Neural-network predictions for known or invented materials (not simulated directly).

Formula; Space group; Case; Functional; Result
BiAgAs2S6; R-3, rhombohedral; (0001)-oriented surface; an ML model of the study of adsorption in HSE06+D4 (starting from r²SCAN+rVV10's structures); adsorption energy ΔE_H calculated with HSE06+D4 0.9 eV
Na2ThSn2; I4/mmm, tetragonal; (001)-oriented surface; an ML model of the study of adsorption in HSE06+D4 (starting from r²SCAN's structures); adsorption energy ΔE_S calculated with HSE06+D4 -2.0 eV
Mn6HgIn; P-6m2, hexagonal; (0001)-oriented surface; ML-RPBE; E_ads(H) from RPBE -0.5 eV
Zr2PdZn2; P4/mbm, tetragonal; (310)-oriented surface; ML-BEEF-vdW, on RPBE's structures; adsorption energy ΔE_H calculated with the BEEF-vdW functional -0.9 eV
SrHgSn; P63mc, hexagonal; (10-10)-oriented surface; an ML model of the study of adsorption in HSE06 (starting from r²SCAN's structures); energy of adsorption of CO from the Heyd–Scuseria–Ernzerhof (HSE06) functional -0.5 eV
Ni3MnHf2; P4mm, tetragonal; (110)-oriented surface; ML-RPBE; E_ads(S) from RPBE -2.7 eV
Hf6Ge; P63/m, hexagonal; (11-20)-oriented surface; ML-DFT (r2SCAN); DFT-r2SCAN CH3 adsorption energy -0.5 eV
Ti3Zn3C; Fd-3m, cubic; (111)-oriented surface; ML-DFT (r2SCAN); adsorption energy E_ads of H at the r2SCAN level -1.5 eV
YNiB2; Pnma, orthorhombic; (101)-oriented surface; ML-DFT (r2SCAN); DFT-r2SCAN CO adsorption energy -2.4 eV
MnRh3; Pm-3m; (111) surface; ML-DFT (r2SCAN); adsorption energy E_ads of Cl at the r2SCAN level -1.4 eV
SrNiSi3; I4mm, tetragonal; (100)-oriented surface; an ML model of the study of adsorption in HSE06+D4 (starting from r²SCAN's structures); HSE06-D4 adsorption energy of NH3 -1.0 eV
Si6NbN8; Fm-3m, cubic; (100)-oriented surface; ML-RPBE; E_ads(H) from RPBE -0.8 eV
Re4TcC3; P-6m2; (20-23) surface; ML-RPBE; E_ads(H) from RPBE -0.8 eV
Te8RuPt4; P4/mmm, tetragonal; (101)-oriented surface; an ML model of the study of adsorption in HSE06+D4 (starting from r²SCAN+rVV10's structures); HSE06-D4 adsorption energy of CO -1.5 eV
W3B2; P4/mbm, tetragonal; (201)-oriented surface; an ML model of the study of adsorption in HSE06 (starting from r²SCAN's structures); E_ads(N) from HSE06 -1.4 eV
NiCoCrNbO6; R-3; (0001) surface; an ML model of the study of adsorption in HSE06 (starting from r²SCAN+rVV10's structures); energy of adsorption of CO from the Heyd–Scuseria–Ernzerhof (HSE06) functional -0.6 eV
Ca3Te4Se2S3O6; P-6m2, hexagonal; (30-31)-oriented surface; ML-RPBE; RPBE-calculated adsorption energy E_ads for OH 0.3 eV
MnZn7; I4/mmm; (001) surface; ML-RPBE; E_ads(O) from RPBE 0.3 eV
La3Hf2; Cmmm, orthorhombic; (010)-oriented surface; ML-DFT (r2SCAN); DFT-r2SCAN NH3 adsorption energy -0.8 eV
Ti2Zn5Al; Pbam, orthorhombic; (010)-oriented surface; ML-RPBE; E_ads(H) from RPBE -0.4 eV
V8Al7; P42/mnm, tetragonal; (111)-oriented surface; an ML model of the study of adsorption in HSE06 (starting from r²SCAN's structures); E_ads(H) from HSE06 -1.2 eV
MgTi2O; Cmmm; (151) surface; an ML model of the study of adsorption in HSE06+D4 (starting from r²SCAN's structures); HSE06-D4 adsorption energy of OH -2.4 eV
Ho3Mn4Se2S6; R-3m, rhombohedral; (10-14)-oriented surface; ML-RPBE; E_ads(O) from RPBE 0.4 eV
ZnNi8Sn8Pd3; P212121; (010) surface; ML-RPBE; RPBE-calculated adsorption energy E_ads for CO -1.3 eV
Ba10SrCa6; C2/m, monoclinic; (001)-oriented surface; ML-BEEF-vdW, on RPBE's structures; adsorption energy ΔE_S calculated with the BEEF-vdW functional -3.2 eV
Ca4Au2Ge; R-3m, rhombohedral; (0001)-oriented surface; ML-DFT (r2SCAN); adsorption energy E_ads of H at the r2SCAN level -0.3 eV
Sr3Pd2Cu; Pnma, orthorhombic; (001)-oriented surface; ML-RPBE; E_ads(N) from RPBE 0.5 eV
CeTaGe; I4/mmm, tetragonal; (112)-oriented surface; an ML model of the study of adsorption in HSE06 (starting from r²SCAN's structures); E_ads(H) from HSE06 -1.2 eV
NbCuSi; P4/nmm, tetragonal; (001)-oriented surface; ML-DFT (r2SCAN); adsorption energy E_ads of N at the r2SCAN level -0.9 eV
La2Y2FeSiRu2; P4/nmm, tetragonal; (203)-oriented surface; ML-RPBE; E_ads(S) from RPBE -3.2 eV
SiMo6S8; R-3, rhombohedral; (01-12)-oriented surface; ML-RPBE; E_ads(O) from RPBE 0.0 eV
LiZn4Ga; P21/m, monoclinic; (100)-oriented surface; an ML model of the study of adsorption in HSE06+D4 (starting from r²SCAN's structures); adsorption energy ΔE_O calculated with HSE06+D4 -0.3 eV